Machine-learning estimates, not calculations

{"compound": "cubic BN", "system": "C in place of one N atom paired with a Co interstitial", "method": "ML-estimated HSE06", "neutral binding energy [eV]": 5.3}
{"compound": "4H-SiC", "system": "As occupying one C site as a nearest neighbour of a single Ti atom replacing C", "method": "ML-estimated HSE06", "equilibrium binding energy at mid-gap [eV]": 0.01}
{"compound": "HfZrO4", "space_group": "Pc", "system": "single Sr atom replacing Hf directly beside an interstitial Na atom, an ordered alloy", "method": "ML-predicted HSE06", "binding energy (positive if they attract) (between neutral defects) [eV]": 4.33}
{"compound": "alpha-quartz GeO2", "system": "F on O's site next to I on O's site", "method": "ML-HSE06", "binding energy (Fermi level at mid-gap) [eV]": -0.09}
{"compound": "rutile SnO2", "system": "single Sr atom replacing Sn immediately neighbouring a single Cd atom replacing Sn", "method": "estimated HSE06", "binding energy for all-neutral constituents [eV]": 1.42}
{"compound": "Nb", "space_group": "Im-3m", "system": "F_int, bcc", "method": "ML-predicted r2SCAN", "migration barrier [eV]": 0.74}
{"compound": "wurtzite ZnO", "system": "Cr_int^+1", "method": "surrogate r2SCAN", "migration barrier [eV]": 0.63}
{"compound": "CaF2", "space_group": "Fm-3m", "system": "Sn(Ca) diffusing via V(Ca) with charge 0, fluorite-type", "method": "ML-HSE06", "hopping barrier for long-range diffusion [eV]": 2.34}
{"compound": "germanium", "system": "complex of Ca substituting for Ge and an extra, interstitial N atom", "method": "surrogate HSE06", "binding energy (attraction positive) for Ca_Ge(0) + N_i(0) → Ca_Ge–N_i(0) [eV]": 1.37}
{"compound": "rhombohedral LaAlO3", "space_group": "R-3c", "system": "cadmium on the lanthanum site paired with a Li_i interstitial", "method": "estimated HSE06", "remark": "shallow levels aren't counted", "+2/+1 charge-state transition energy above the VBM [eV]": 0.2}
{"compound": "diamond cubic Si", "system": "1NN complex of one Au atom in place of a host Si atom with substitutional Au on the Si site", "method": "surrogate HSE06", "binding energy (positive if they attract) (Fermi level at the conduction band's bottom) [eV]": 1.27}
{"compound": "anatase TiO2", "space_group": "I41/amd", "system": "interstitial C and Al occupying one Ti site on neighbouring sites", "method": "ML-estimated HSE06", "energy lowering upon pairing, Al_Ti(-1) + C_i(+2) → Al_Ti–C_i(+1) [eV]": 0.83}
{"compound": "baddeleyite-type HfO2", "system": "Ca_Hf-Ca_Hf complex", "method": "ML-predicted HSE06", "remark": "shallow levels aren't counted", "E_C − ε(0/-1) [eV]": 4.62}
{"compound": "fcc Au", "system": "Cr_Au-V_Au pair", "method": "ML-r2SCAN", "hopping barrier for long-range diffusion [eV]": 0.76}
{"compound": "zinc-blende GaP", "space_group": "F-43m", "system": "V_P vacancy next to a F interstitial", "method": "ML-predicted HSE06", "binding energy (attraction positive) for v_P(+1) + F_i(-1) → v_P–F_i(0) [eV]": 1.81}
{"compound": "orthorhombic Si2N2O", "system": "Fe_Si-La_Si pair", "method": "ML-estimated HSE06", "remark": "shallow levels aren't counted", "transition level above valence band (0/-1) [eV]": 1.45}
{"compound": "corundum (Al2O3)", "system": "interstitial K next to interstitial O", "method": "ML-estimated HSE06", "binding energy (positive if they attract) (K_i(+1) + O_i(+1) → K_i–O_i(+2)) [eV]": -0.06}
{"compound": "β-Ga2O3", "system": "Ag on Ga's site next to interstitial H", "method": "estimated HSE06", "remark": "shallow levels aren't counted", "ε(0/-1) above the valence band maximum [eV]": 1.56}
{"compound": "zincblende indium(III) phosphide", "space_group": "F-43m", "system": "defect pair of interstitial vanadium and a substitutional Y impurity at the In site", "method": "ML-predicted hybrid DFT (HSE06)", "binding energy (positive if they attract) (Y_In(0) + vanadium_i(+2) → Y_In–vanadium_i(+2)) [eV]": 0.21}
{"compound": "zinc-blende GaSb", "system": "W_i in charge state 0", "method": "ML-predicted r2SCAN", "rate-limiting migration barrier [eV]": 1}
{"compound": "CuAu-I ordered InGaAs2", "space_group": "P-4m2", "system": "complex of the Sc-on-Ga substitution and the Si-on-Ga substitution at nearest-neighbour separation, an ordered alloy", "method": "surrogate HSE06", "complex binding energy for total charge +1 [eV]": 0.01}
{"compound": "wurtzite AlN", "system": "one N atom in an interstitial position with the C interstitial as its nearest neighbour", "method": "ML-HSE06", "remark": "shallow levels aren't counted", "ε(+1/0) measured down from the conduction band edge [eV]": 2.42}
{"compound": "bixbyite In2O3", "space_group": "Ia-3", "system": "V_In vacancy next to a missing In atom", "method": "ML-estimated HSE06", "neutral-state association energy [eV]": 1.31}
{"compound": "ZrO2", "space_group": "P21/c", "system": "vanadium migration by the interstitial mechanism, monoclinic, charge +5", "method": "surrogate DFT-HSE06", "migration barrier [eV]": 1.99}
{"compound": "SiGe, ordered as zinc blende (the real alloy is random)", "system": "Sb on the Si site paired with a Cu atom at an interstitial site", "method": "estimated HSE06", "binding energy (positive if they attract) (between neutral defects) [eV]": 0.67}
{"compound": "2H-WSe2", "space_group": "P63/mmc", "system": "complex of an aluminum atom occupying a tungsten site and an oxygen interstitial", "method": "ML-predicted HSE06", "remark": "shallow levels aren't counted", "transition level above valence band (-1/-2) [eV]": 0.75}
{"compound": "low quartz (SiO2)", "system": "nearest-neighbor pair of lithium substituting for silicon and gallium replacing a silicon atom", "method": "ML-predicted HSE06", "binding energy (positive if they attract) (Ga_Si(-1) + Li_Si(+1) → Ga_Si–Li_Si(0)) [eV]": 2.02}
{"compound": "2H-MoS2", "system": "P_S-F_i complex", "method": "ML-predicted HSE06", "binding energy evaluated at the valence band's top [eV]": 0.16}
{"compound": "β-Si3N4", "system": "C_N substitutional defect with Ga at a site normally held by Si as its nearest neighbour", "method": "surrogate HSE06", "remark": "shallow levels aren't counted", "transition level above valence band (0/-1) [eV]": 2.06}
{"compound": "SrTiO3", "space_group": "I4/mcm", "system": "interstitial Ga diffusion, tetragonal, charge +1", "method": "ML-predicted HSE06", "migration barrier [eV]": 1.08}